Estimates for ideal, clean interfaces

According to ML-predicted r2SCAN+rVV10, trigonal SrZn$_{2}$As$_{2}$(0001) with a hexagonal Re(0001) overlayer (remark: this method failed a lab check: work of separation) has a work of separation W$_{sep}$ of 2.38 J m⁻².

At the ML-predicted r2SCAN+rVV10 level, hexagonal NiSb(10$\bar{1}$1) with a cubic ZrMo$_{2}$(100) overlayer shows a work of separation W$_{sep}$ of 3.65 J m⁻².

According to ML-predicted r2SCAN+rVV10, cubic Cu$_{3}$VS$_{4}$(100) with an orthorhombic Pd$_{7}$Se$_{4}$(100) overlayer (remark: this method failed a lab check: work of separation) has a work of separation W$_{sep}$ of 1.23 J m⁻².

At the ML-predicted r2SCAN+rVV10 level, tetragonal Hf$_{3}$Si$_{2}$(110) with a face-centered cubic Pb(110) overlayer shows a work of separation W$_{sep}$ of 2.45 J m⁻².